Estimates, from a fitted model

# ML-estimated Debye θ [K]; ML-estimated hardness [GPa]; ML-estimated highest optical phonon frequency [THz]
CeAsAu = 225 3.43 5.70
Cu0.3Ag0.7 = 249 1.76 6.08
Ba0.92Fe3.99Os0.01Sb12.04 = 295 4.47 7.37
AgNbSe2 = 201 1.70 8.19
Ti3Si0.39Ge0.61C2 = 729 3.28 20.5
CuInGaSe3 = 232 2.69 7.47
Nd2Cu2Fe = 192 3.29 5.70
Cu2NdSb2Se2O4 (space group I4/mmm) = 251 3.05 15.8
Rh2Bi2Ba = 154 2.38 5.60
Sn2Ru3Ge3 = 363 5.9 9.30
Bi2Zn3 = 158 1.02 5.42
Nb0.97Mo0.03 = 272 1.27 6.68
In9Co2Sr = 210 2.49 6.32
Ni5Nb3 = 393 6.3 7.85
Ba3In0.8Ga0.2P3 = 229 3.11 8.95
NiLaSO = 315 4.55 14.0
Sr5MgO6 = 448 6.0 12.9
DyB2Ge = 475 10.5 24.0
Pd3Ga2Nd = 297 5.9 7.12
Ti3ScLiGe2C2 = 537 5.8 20.1
FeCPd (space group Pnma) = 343 8.4 22.5
MgSiPd5 = 313 4.86 9.89
ReCaO3 = 486 10.0 22.6
SnCuCo (space group P6_3/mmc) = 325 4.35 7.74
FeCdSe2 = 194 1.35 7.18
Cr3H7O13STi2 = 558 6.7 71.6
WZr2Y = 209 2.82 6.32
Mn2.92Ni0.08In = 301 4.34 7.42
Y2BRu14 (space group P42/mnm) = 365 6.8 12.2